These calculated values have been blurred a little, so none is exact

According to approximate HSE06, a complex of Cl on the O site and an extra, interstitial O atom in α-Al2O3 (remark: Cl_O–O_i(+5) can rearrange into a lower defect; Cl_O–O_i(+5) has rearranged away from the named sites; Cl_O–O_i(+5) may not be converged) has a depth of the +5/+2 level below the CBM of 8.23 eV.